Task: estimate the ML-r²SCAN result for tetragonal GaRh4Ni4 (I4/mmm).
Answer: average acoustic velocity 3.31 km s⁻¹